# Learned estimates of DFT results for possibly hypothetical materials

crystal & method & remark & electron barrier [eV] \\
\hline
PdGa on 6H-SiC(000-1) & ML-r2SCAN with HSE06 band edges & this method failed a lab check & 1.60 \\
Hf2Ni on ZnS(001) & ML-r2SCAN with HSE06 band edges & this method failed a lab check & 1.02 \\
NbSn2 on H-terminated diamond(110) & ML-r2SCAN with HSE06 band edges & this method failed a lab check & 4.91 \\
PdSi on GaN(10-10) & ML-r2SCAN with HSE06 band edges & this method failed a lab check & 0.83 \\
PtTe2 on SiGe(110) & ML-r2SCAN with HSE06 band edges & this method failed a lab check & 0.69 \\
TiPt8 on Ge(111) & ML-r2SCAN with HSE06 band edges & this method failed a lab check & 0.71 \\
Pt2Ge on AlN(0001) & ML-r2SCAN with HSE06 band edges & this method failed a lab check & 3.07 \\
TaIr3 on AlSb(110) & ML-r2SCAN with HSE06 band edges & this method failed a lab check & 0.96 \\
YGa2 on AlSb(001) & ML-r2SCAN with HSE06 band edges & this method failed a lab check & 0.75 \\
VB2 on GaAs(110) & ML-r2SCAN with HSE06 band edges & this method failed a lab check & 0.46 \\
Mo on AlN(0001) & ML-r2SCAN with HSE06 band edges & this method failed a lab check & 2.78 \\
HfH2 on InAlAs2(110) & ML-r2SCAN with HSE06 band edges & this method failed a lab check & 0.36 \\